{"compound": "Zn3AlAs3", "space_group": "Cm", "system": "(112) surface", "method": "ML-r2SCAN+rVV10", "surface energy [J/m²]": 0.64}
{"compound": "Sr2CaAg2 (310) surface", "space_group": "P4/mbm", "method": "ML-r2SCAN", "surface energy [J/m²]": 0.56}